According to ML-r²SCAN+rVV10 with HSE06 band edges, an orthorhombic SrCaSn(100)/orthorhombic Zn₂PN₃(100) heterostructure has a band offset VBM(SrCaSn) − VBM(Zn₂PN₃) of 2.2 eV.